These calculated values have been blurred a little, so none is exact

A nearest-neighbor pair of a Cu interstitial and Ga on the Al site in α-Al2O3 was studied in approximate HSE06 (remark: the host may rearrange around Ga_Al–Cu_i(-1)), where its ε(+1/-1) above the valence band maximum equals 6.15 eV.